TlNbO(P2O7) (P21/c), (110) surface, from the bulk band edges by ML-HSE06 => E$_{vac}$ − E$_{CBM}$ 4.34 eV